F incorporated on the O sublattice in Sr₃ZrTi₂O₉ in P3̄m1 was studied in ML-r²SCAN with HSE06 band edges (remark: further charges may be stable), where its transition level above valence band (+1/0) equals 3.69 eV.

Within ML-HSE06, Np on Zn's site in Zn2NpN3 in Cmc21 (remark: further charges may be stable) is found to have a transition level above valence band (+1/0) of 1.76 eV.